Machine-learning estimates, not calculations

## HfZrO4 [Pc], first-neighbour pair formed by the Zr_Hf substitutional defect and Sr substituting for Hf, an ordered alloy
estimated HSE06 results
binding energy of the complex formed via Sr_Hf(0) + Zr_Hf(0) → Sr_Hf–Zr_Hf(0): 0.09 eV

## monoclinic HfO2 [P21/c], La substituting for Hf in the first coordination shell of a vacancy left by a missing Hf atom
ML-estimated HSE06 results
remark: shallow levels aren't counted
ε(-3/-5) above the valence band maximum: 2.56 eV

## bulk 2H-MoS2, Be atom occupying a Mo site paired with Se in place of one S atom
ML-predicted HSE06 results
binding energy (positive if they attract) (Fermi level at mid-gap): 0.11 eV

## silicon, C_Si-Mn_i pair
estimated HSE06 results
neutral complex dissociation energy: 0.19 eV

## m-ZrO2, nearest-neighbor pair of an extra, interstitial nitrogen atom and substitutional silicon on the zirconium sublattice
surrogate HSE06 results
remark: shallow levels aren't counted
+3/+2 ionization level above the VBM: 1.53 eV

## α-Al2O3 [R-3c], nearest-neighbor pair of a missing O atom and a Cu atom occupying an Al site
surrogate HSE06 results
neutral binding energy: 5.41 eV

## bixbyite In2O3, F on O's site next to interstitial O
surrogate HSE06 results
binding energy (positive if they attract) (F_O(+1) + O_i(0) → F_O–O_i(+1)): 0.21 eV

## hexagonal GaN, single Nb atom replacing Ga immediately neighbouring a single Mn atom replacing Ga
surrogate HSE06 results
remark: shallow levels aren't counted
ε(+2/+1) above the valence band maximum: 0.71 eV

## beta-Ga2O3, bromine in place of one oxygen atom next to a V_O vacancy
ML-predicted HSE06 results
remark: shallow levels aren't counted
transition level for +3/+1 relative to the VBM: 2.45 eV

## rutile GeO2, As occupying one O site paired with substitutional Zr on the Ge site at nearest-neighbour distance
ML-HSE06 results
complex binding energy with E_F at the conduction band's bottom: -0.21 eV

## BeO [P63mc], phosphorus migration by the vacancy mechanism, wurtzite, on O's site, paired with a vacancy of O, charge 0
ML-r2SCAN results
energy barrier for diffusion (excluding formation): 4.05 eV

## B4 ZnO, substitutional F on the O sublattice paired with substitutional P on the Zn sublattice
ML-HSE06 results
binding energy (positive if they attract) (F_O(+1) + P_Zn(+1) → F_O–P_Zn(+2)): -0.26 eV